## SiBC₂ (F4̄3m)
ML-r2SCAN results
shear modulus G: 93 GPa

## Ca₄Ti₈Zn₃In₃Fe (P4/mmm)
ML-r2SCAN results
shear modulus G: 34.6 GPa

## Fe₇Ru₈O₂₄ (P4/mmm)
ML-r2SCAN results
shear modulus G: 80 GPa

## Mg2ZnFe10B10 (Immm)
ML-r2SCAN results
shear modulus G: 120 GPa